Surrogate-model predictions for real and hypothetical materials:

Nb$_5$Si$_3$ on 4H-SiC(000-1) | ML-r2SCAN | interface energy: 2.5 J m⁻²
SrMoO$_4$(001)/Os(0001) interface | ML-r2SCAN+rVV10 (remark: this method failed a lab check) | ideal work of separation (W$_{sep}$): 1.0 J m⁻²
interface of AlAs$_{1-x}$P$_x$ (x = 0.3125) with In$_{0.125}$Al$_{0.625}$Ga$_{0.25}$As$_{0.375}$P$_{0.625}$ on GaAs(001) | ML-HSE06 + spin-orbit coupling (remark: this method failed a lab check) | conduction band offset ΔE$_c$ (positive if lower in the first layer): 0.1 eV
H31C31NO6F8 (space group P-1) | ML-r2SCAN+rVV10 | ΔE$_f$: -0.4 eV atom⁻¹
P63/mmc Ti2AlC(0001) on Pnma CaTiO3(010) | ML-r2SCAN+rVV10 with HSE06 band edges (remark: this method failed a lab check) | n-type Schottky barrier: 0.2 eV
monoclinic BiN$_2$OSb (space group C2/m, #12) | ML-HSE06+D3 | total (electronic + ionic) dielectric constant: 37
trigonal AuIn$_2$KS$_4$ (space group P-3m1, #164) | ML-HSE06 | estimated energy gap: 2.1 eV
LaInO$_3$(001)/Mo(110) interface | ML-r2SCAN+rVV10 (remark: this method failed a lab check) | ideal work of separation (W$_{sep}$): 2.8 J m⁻²
cubic Al(111)/rhombohedral RbLaO$_2$(10-14) interface | ML-r2SCAN+rVV10 (remark: this method failed a lab check) | separation work: 0.9 J m⁻²
Ag24(AsO4)7(VO4) (space group P-4) | ML-HSE06 | estimated energy gap: 1.3 eV
a-C:H (35 at.% H, ρ = 1.716 g/cm³) | ML-r2SCAN+rVV10 (remark: a learned potential made the glass) | elastic modulus: 102 GPa
monoclinic Au$_2$In$_2$Mg$_5$Mn$_5$Ni$_2$ (space group C2/m, #12) | ML-r2SCAN | ΔE$_f$: -0.2 eV atom⁻¹